Zn3AgBi4Pd8 in Cmcm, #63 / ML-r2SCAN / mean linear CTE at 300 K: 17.1 10⁻⁶/K
Mn2Co4BeSi in P4/mmm, #123 / ML-r2SCAN, quasi-harmonic to first order / r²SCAN orientation-averaged coefficient of linear thermal expansion at 300 K: 9.5 10⁻⁶/K
V2Si in I4/mcm, #140 / ML-r2SCAN, quasi-harmonic to first order / r²SCAN orientation-averaged coefficient of linear thermal expansion at 300 K: 7.2 10⁻⁶/K
Bi2OF4 in P-1, #2 / ML-r2SCAN / mean linear CTE at 300 K: 20.0 10⁻⁶/K